Estimates, from a fitted model

ML-estimated Debye temperature [K]
ordered Sb<sub>1.5</sub>As<sub>0.5</sub>GeCd (space group No. 5): 213
Ta<sub>1.07</sub>Mn<sub>1.93</sub>: 365
BaCu<sub>2</sub>O<sub>2</sub>SnTe<sub>2</sub>: 208
MoNb<sub>2</sub>Se: 372
Ge<sub>12</sub>Rh<sub>4</sub>Sr: 278
HgI<sub>4</sub>Li<sub>2</sub> (space group No. 82): 109
Cu<sub>2</sub>In<sub>4</sub>La<sub>5</sub>: 206
Cs4Pd2O: 108
GeRuTa (space group No. 46): 277
CaZn2In2Se2O4: 290
Cl<sub>2</sub>Cu<sub>2</sub>EuO<sub>3</sub>Tl: 206
Nd2SbAu: 200
Sr2CuTe0.14W0.86O6: 365
Sr0.9Y0.1 (space group Fm-3m): 143
Sr<sub>0.2</sub>Ni<sub>0.8</sub>Bi<sub>3</sub> (space group No. 123): 135
H<sub>12</sub>OP<sub>8</sub>Ti<sub>4</sub>: 346
CeIr<sub>4</sub>P<sub>12</sub>: 446
Ta<sub>3</sub>Pt<sub>0.98</sub>S<sub>0.02</sub> (space group No. 223): 273
NbITiVHf<sub>0.85</sub>Re<sub>0.15</sub>: 246
Bi1.7Pb0.3Pd: 152
Ho2LiMoO6: 419
As<sub>2</sub>Dy<sub>4</sub>Pb: 221
EuIrSi: 215
Er<sub>0.8</sub>Hf<sub>0.2</sub>: 188
ZrBeSeO6: 571
vanadium digermanide: 492
Ru<sub>0.62</sub>Fe<sub>0.38</sub>: 488
Si<sub>2.17</sub>Mo<sub>5</sub>P<sub>0.83</sub>: 447
Ge<sub>3</sub>NiSc (space group No. 65): 331
indium(III) chloride: 166
TiPtGa (space group Pnma): 290
CaCu2As2: 281